Properties predicted by machine learning for known or invented materials.

tetragonal Sc2Zn3Au (P4/mmm, tetragonal) | ML-r2SCAN meta-GGA | formation energy -0.44 eV per atom
CoPd2F9 (P321) | ML-r2SCAN meta-GGA | formation energy -1.67 eV per atom
orthorhombic Hg2CdSeS2 (Imm2, orthorhombic) | ML-r2SCAN+rVV10 | formation energy -0.38 eV per atom
Zr21PdC3N7 (I-4) | ML-r2SCAN meta-GGA | formation energy -1.11 eV per atom
Zr8Sc4As9S3 (Pmma) | ML-r2SCAN meta-GGA | formation energy -1.50 eV per atom
tetragonal ordered KLiSe0.5S0.5 (P4mm, tetragonal) | ML-r2SCAN+rVV10 | formation energy -1.43 eV per atom
orthorhombic Cu2Si6AgO18 (Pmmm, orthorhombic) | ML-r2SCAN meta-GGA | formation energy -2.05 eV per atom
cubic Cs4TmNp3O12 (Im-3m, cubic) | ML-r2SCAN meta-GGA | formation energy -2.97 eV per atom
monoclinic Y2Cd5S8 (P2/m, monoclinic) | ML-r2SCAN meta-GGA | formation energy -1.27 eV per atom
TiNi4Co2Al2Si3 (P-3m1) | ML-r2SCAN meta-GGA | formation energy -0.58 eV per atom
cubic TiFe4Zn (F-43m, cubic) | ML-r2SCAN meta-GGA | formation energy -0.05 eV per atom
tetragonal Nd2Au5Si3 (P4mm, tetragonal) | ML-r2SCAN meta-GGA | formation energy -0.65 eV per atom
Mg3Fe(AsO4)4 (Pm) | ML-r2SCAN+U | formation energy -1.78 eV per atom
tetragonal HfTaSi2AsSe (P4mm, tetragonal) | ML-DFT (PBEsol) | formation energy -0.78 eV per atom
NiGa2TeO6 (C2/c) | ML-r2SCAN+U | formation energy -1.63 eV per atom
orthorhombic CaLa2Al13Ag2Rh2 (Immm, orthorhombic) | ML-r2SCAN meta-GGA | formation energy -0.54 eV per atom
tetragonal Rb3Y2HfTe6 (P-4m2, tetragonal) | ML-r2SCAN+rVV10 | formation energy -1.41 eV per atom
orthorhombic CaZnTiO4 (Imma, orthorhombic) | ML-r2SCAN meta-GGA | formation energy -2.80 eV per atom
cubic Y12Ni6Cs (Im-3, cubic) | ML-r2SCAN meta-GGA | formation energy -0.18 eV per atom
rhombohedral Nb2H2TeS2 (R-3m, rhombohedral) | ML-r2SCAN+rVV10 | formation energy -0.75 eV per atom
rhombohedral VMnNi4Si2 (R-3m, rhombohedral) | ML-r2SCAN meta-GGA | formation energy -0.42 eV per atom
triclinic Si2Te2AtI (P-1, triclinic) | ML-r2SCAN+rVV10 | formation energy -0.13 eV per atom
rhombohedral Ca5La3S8 (R-3m, rhombohedral) | ML-r2SCAN meta-GGA | formation energy -2.42 eV per atom
tetragonal Sr6Be3Cu9Ir (P-42m, tetragonal) | ML-DFT (PBEsol) | formation energy -0.01 eV per atom